ML-r2SCAN+rVV10 gives TiO2-La2O3-Ta2O5-Nb2O5 glass (25.2 mol% La2O3, 13.3 mol% Ta2O5 and 1.4 mol% Nb2O5, balance TiO2) (remark: a learned potential made the glass) a density of 5.81 g/cm³.